Learned estimates of DFT results.

At the ML-r²SCAN+rVV10 level, the tetragonal ZnSnP2(110)/triclinic HfZrO4(101) [baddeleyite (-101)] interface (remark: this method failed a lab check) shows an ideal work of separation (W_sep) of 0.98 J m-2.

According to ML-r²SCAN+rVV10, Pm-3m NbO(100) on Cmce Ba5Sb4(100) (remark: this method failed a lab check) has an ideal work of separation (W_sep) of 1.73 J m-2.

At the ML-r²SCAN+rVV10 level, R-3m NiBr2(0001) on Fm-3m LiF(100) (remark: this method failed a lab check) shows an ideal work of separation (W_sep) of 0.20 J m-2.

According to ML-r²SCAN+rVV10, the cubic CaO(100)/trigonal CaZn2As2(10-11) interface (remark: this method failed a lab check) has an ideal work of separation (W_sep) of 0.71 J m-2.

At the ML-r²SCAN+rVV10 level, the trigonal PtTe2(0001)/cubic C(110) interface (remark: this method failed a lab check) shows an ideal work of separation (W_sep) of 1.22 J m-2.

According to ML-r²SCAN+rVV10, the tetragonal MnGa(001)/orthorhombic CaSO4(010) interface (remark: this method failed a lab check) has an ideal work of separation (W_sep) of 0.48 J m-2.

At the ML-r²SCAN+rVV10 level, the cubic Li3NbO4(110)/orthorhombic Cs2S(100) interface (remark: this method failed a lab check) shows an ideal work of separation (W_sep) of 0.41 J m-2.

According to ML-r²SCAN+rVV10, the orthorhombic Pd2B(110)/cubic Li2Se(110) interface (remark: this method failed a lab check) has an ideal work of separation (W_sep) of 1.02 J m-2.

At the ML-r²SCAN+rVV10 level, the cubic Cu(100)/cubic CuS2(100) interface (remark: this method failed a lab check) shows an ideal work of separation (W_sep) of 1.75 J m-2.

At the ML-r²SCAN+rVV10 level, the cubic ScPdSb(100)/cubic SiC2N4(110) interface (remark: this method failed a lab check) shows an ideal work of separation (W_sep) of 0.65 J m-2.

At the ML-r²SCAN+rVV10 level, the tetragonal HfGeO4(001)/monoclinic Ag2SiS3(001) interface (remark: this method failed a lab check) shows an ideal work of separation (W_sep) of 0.41 J m-2.

At the ML-r²SCAN+rVV10 level, the hexagonal VP(10-10)/cubic CaO(100) interface (remark: this method failed a lab check) shows an ideal work of separation (W_sep) of 0.45 J m-2.

At the ML-r²SCAN+rVV10 level, the rhombohedral IrF3(01-12)/cubic BaO(100) interface (remark: this method failed a lab check) shows an ideal work of separation (W_sep) of 1.14 J m-2.

At the ML-r²SCAN+rVV10 level, the tetragonal TlInSe2(110)/triclinic Fe3Al2Si3(001) interface (remark: this method failed a lab check) shows an ideal work of separation (W_sep) of 1.15 J m-2.

According to ML-r²SCAN+rVV10, the hexagonal LiO(0001)/rhombohedral Bi2Te2S(0001) interface (remark: this method failed a lab check) has an ideal work of separation (W_sep) of 0.31 J m-2.

According to ML-r²SCAN+rVV10, the W(110) [Im-3m]/cubic Cs2TeCl6(110) interface (remark: this method failed a lab check) has an ideal work of separation (W_sep) of 1.17 J m-2.